Machine-learning estimates, not calculations

{"compound": "P63/mmc Hf2S(0001) on I-4 Zr3Te(110)", "method": "surrogate r²SCAN+rVV10", "work of separation W_sep [J m-2]": 4.12}
{"compound": "Be(0001) deposited on SrBr2(100)", "method": "surrogate r²SCAN+rVV10", "remark": "this method failed a lab check: work of separation", "work of separation W_sep [J m-2]": 0.46}
{"compound": "P4/nmm PaAs2(001) on Fm-3m TbTe(100)", "method": "surrogate r²SCAN+rVV10", "work of separation W_sep [J m-2]": 0.92}
{"compound": "V8N(100) deposited on BaSe3(101)", "method": "surrogate r²SCAN+rVV10", "remark": "this method failed a lab check: work of separation", "work of separation W_sep [J m-2]": 3.56}
{"compound": "Ru(10-11) deposited on Rh(110)", "method": "surrogate r²SCAN+rVV10", "work of separation W_sep [J m-2]": 4.91}
{"compound": "TiB2(10-11) deposited on Sn(101)", "method": "surrogate r²SCAN+rVV10", "work of separation W_sep [J m-2]": 1.96}
{"compound": "P6/mmm YSi2(11-20) on P63/mmc Tm(0001)", "method": "surrogate r²SCAN+rVV10", "work of separation W_sep [J m-2]": 2.55}
{"compound": "R-3m Bi(01-12) on Pnma PtSi(101)", "method": "surrogate r²SCAN+rVV10", "work of separation W_sep [J m-2]": 1.45}